Estimated by a model fitted to DFT

1. c-Si, interstitial Na as a nearest neighbour of Sb substituting for Si: estimated HSE06 binding energy of the pair in charge state +2 -0.39 eV
2. cubic diamond (C), one W atom in place of a host C atom and the Pt-on-C substitution on neighbouring sites: ML-estimated HSE06 (remark: shallow levels aren't counted) ε(0/-1) referenced to the valence band edge 4.07 eV
3. c-BN, Mg at a site normally held by B paired with the Cl_i defect at nearest-neighbour distance: ML-estimated HSE06 binding energy of the 0 complex 1.69 eV
4. alpha-quartz SiO2 in P3221, complex of a vacant Si site and interstitial F: ML-predicted HSE06 (remark: shallow levels aren't counted) ε(-3/-5) above the valence band maximum 6.27 eV
5. MgO in Fm-3m, nearest-neighbor pair of yttrium substituting for magnesium and strontium substituting for magnesium: estimated HSE06 pair binding energy at total charge 0 0.11 eV
6. α-Al2O3 in R-3c, Ga_Al-W_Al pair: estimated HSE06 binding energy for Ga_Al(-2) + W_Al(-1) → Ga_Al–W_Al(-3) 0.25 eV
7. polar orthorhombic HfO2, nearest-neighbour pair of Ag on the Hf sublattice and substitutional Y on the Hf site: ML-estimated HSE06 E_B (neutral) 0.74 eV
8. zinc-blende GaAs, Na at a Ga site beside As replacing a Ga atom: ML-estimated HSE06 binding energy (positive if they attract) (between neutral defects) 2.25 eV